Estimates for ideal, clean interfaces

1. cubic LaMg3(100) deposited on orthorhombic MoO3(100): ML-predicted r2SCAN+rVV10 (remark: this method failed a lab check: work of separation) interfacial work of separation 4.76 J/m^2
2. cubic Co(111) deposited on hexagonal TaGe2(10-10): ML-predicted r2SCAN+rVV10 interfacial work of separation 3.43 J/m^2
3. γ-LiAlO2-type LiAlO2(100)–Pd(111) interface: ML-predicted r2SCAN+rVV10 (remark: this method failed a lab check: a work of adhesion's change between two substrates) interfacial work of separation 0.73 J/m^2
4. cubic HoTl(110) deposited on cubic PbSe(100): ML-predicted r2SCAN+rVV10 (remark: this method failed a lab check: work of separation) interfacial work of separation 1.19 J/m^2